Estimated by a model fitted to DFT

At the estimated r2SCAN+rVV10 level, the hexagonal ScB2(0001)/hexagonal Zr2InN(0001) interface shows an interface separation energy of 7.77 J/m².